{"formula": "Mg2In3Si2", "sg": "C2/m", "xc": "ML-r2SCAN", "mean atomic volume [Å3/atom]": 22.2}
{"formula": "Li2 S2 Zn1", "sg": "Ibam", "xc": "ML-r2SCAN", "polaronic electron mass [mₑ]": 0.56}
{"formula": "As1 Sc1 Sr1", "sg": "P4/nmm", "xc": "ML-r2SCAN+rVV10", "imaginary part of the interband dielectric function at 5 eV": 7.50}
{"formula": "ordered YBr₁.₈Cl₁.₂", "sg": "P1̄", "xc": "ML-r2SCAN+rVV10", "predicted bandgap volume deformation potential α_V [eV]": 1.91}
{"formula": "IrO", "sg": "Pm-3m", "xc": "ML-r2SCAN", "Pugh's ductility index (B/G)": 2.48}
{"formula": "ordered Na₀.₅Li₃.₅MgH₆", "sg": "R3̄c", "xc": "ML-HSE06", "predicted band-gap energy (incl. SOC) [eV]": 4.41}
{"formula": "As3 La1 Sb2 Te9", "sg": "P1̄", "xc": "ML-r2SCAN+rVV10 shifted to the HSE06 gap", "direct absorption onset at α = 10 μm⁻¹ [eV]": 1.35}
{"formula": "Hf1 Nb4 O8", "sg": "P6₃/mmc", "xc": "ML-HSE06", "predicted band-gap energy (incl. SOC) [eV]": 1.60}
{"formula": "Cs1 F6 La1 Tl2", "sg": "R3", "xc": "ML-r2SCAN+rVV10", "energy spacing of the two uppermost valence bands [eV]": 0.463}
{"formula": "Al2 S4 Se2 W1", "sg": "P6̄m2", "xc": "ML-r2SCAN+SOC", "r2SCAN-calculated gap including spin-orbit effects [eV]": 0.94}
{"formula": "Cd2Ta2S7", "sg": "Fd-3m", "case": "at 300 K", "xc": "ML-r2SCAN", "frequency at 50% cumulative lattice thermal conductivity [cm⁻¹]": 32.0}
{"formula": "Ag3 Ni2 Sc1", "sg": "R3̄", "xc": "ML-r2SCAN", "λ × ρ_0 [×10⁻¹⁶ Ω m²]": 16.2}